Estimates, from a fitted model

# ML-estimated coefficient of thermal conductivity [W/(m K)]; ML-estimated shear modulus G [GPa]
Sc2Te3MoO12, 1.4, 34.0
Gd0.01Y0.99VO4, 9, 52
MnNiBi, 20, 36.5
Ca4.94Nd0.06P3O12F, 2.0, 44.1
BaEr6Bi2, 2.2, 27.1
Rb3In2I6Cl3 (P-3m1, No. 164), 0.37, 5.5
Sr5Si3N7, 3.0, 47.7
Ca9Zn4Pb9, 17, 22.1